Values estimated by a neural network for materials that may not exist (not first-principles results):

When Pd in the Ir matrix (T = 900 K) is calculated with ML-r2SCAN, the segregation free energy at grain boundaries (ΔF_seg) is -0.33 eV.
When CaMo2Ge2C (P4/mmm) is calculated with ML-r2SCAN, the unscreened plasma frequency is 3.64 eV.
We ran ML-r2SCAN on the (100) surface of Ag2GeO3 (Cmc21) and found that its specific surface energy is 0.46 J/m^2.
We ran ML-r2SCAN on V2Fe (P63/mmc, #194) and found that its bulk modulus B0 is 165 GPa.